Rough figures, taken from calculations and perturbed at random.

Note on sample 1 of the contact of amorphous Ni0.50Si0.50 on silicon with Si replaced by C at plane 3, site 1 (4 Si neighbours): segregation energy relative to the bulk with approximate r²SCAN (VASP, relaxed) is about -0.09 eV.
The predicted band line-up shift (GaAs minus Ge) for C in place of Ge at the interface of GaAs on Ge(110) (1.46×10¹⁴ per cm²), using approximate r2SCAN, is 0.04 eV.
The Eb (positive if bound) for Fermi level at the host's own trapped hole's level that approximate HSE06 assigns to a lithium–calcium defect pair (Li_i–Ca_Hf) in monoclinic hafnia (remark: the host may rearrange around Ca_Hf–Li_i(+1); the host may rearrange around Ca_Hf(0)) is about 0.32 eV.
Note on palladium containing dissolved lithium at 800 kelvin: intergranular segregation free energy with approximate r2SCAN is about 0.16 eV.
For Al migration by the interstitial mechanism in HfO2 (Pca21, polar orthorhombic, charge +3) (remark: 1 of the search's elastic bands or relaxations gave no result, which could hide a lower path), approximate r2SCAN gives the energy barrier for migration along [0 0 1] as 2.34 eV.
Property: energy per unit area to separate the interface into unrelaxed slabs; system: the monolayer indium monoselenide/zirconium silicon selenide interface; approximate r²SCAN+rVV10 value: 0.04 J/m2.
For reference, the approximate r2SCAN energy barrier for three-dimensional migration for arsenic-vacancy-assisted migration of arsenic-site antimony in zinc-blende aluminum arsenide (-1 charge state) is 2.74 eV.
System: a hexagonal Zr5Al3C(0001) contact to cubic lithium oxide (111) (remark: this method failed a lab check: a barrier's change between two metals on one substrate); functional: approximate r²SCAN+rVV10 with HSE06 band edges; Ec − EF at the interface: 3.1 eV.
Based on approximate r²SCAN+rVV10 with HSE06 band edges, the EF − Ev at the interface for a cubic PdCu3(110) contact to cubic boron nitride (110) (remark: this method failed a lab check: a barrier's change between two metals on one substrate) is estimated at about 2.55 eV.
Property: acceptor ionization energy (0/−); system: As on Ge's site next to a vacancy of Ge in diamond-cubic Ge (Fd-3m); approximate r2SCAN value: 0.2 eV.
As for aluminum nitride (11−20) (wurtzite structure) covered by CuPd(110), the Ec − EF at the interface with approximate r²SCAN+rVV10 with HSE06 band edges comes out at 3.46 eV.
The approximate HSE06 + spin-orbit coupling data give the Ev(first layer) - Ev(second layer) for GaAs/Al0.1875Ga0.8125As on GaAs0.875P0.125(110) as 0.0 eV.
Within approximate HSE06 + spin-orbit coupling, the segregation energy relative to the bulk for Si-site S at the junction of amorphous Ti0.50Si0.50 with Si (wide sample no. 4, plane 1, site no. 5, local environment: 3 Ti, 2 Si) comes to about -2.1 eV.
We consider a Σ3(111) twin boundary in Mo with S occupying interstitial position 2, for which the approximate r²SCAN (Ansatz, on a learned potential's structure, mesh ang: 32) average segregation energy per defect is about -2.4 eV.
The entry for a vacancy–fluorine defect pair (V_O–F_O) in rhombohedral LAO (R-3c) records the approximate r2SCAN lowest obtained energy ΔE_min at 5.36 Å defect spacing and charge +3, measured from the closest-pair configuration as about -0.08 eV.
Going by approximate r2SCAN, the lowest obtained energy ΔE_min at 4.28 Å defect spacing and charge 0, measured from the closest-pair configuration for F on O's site next to Sc on Hf's site in monoclinic HfO2 (P21/c) should be 0.37 eV.
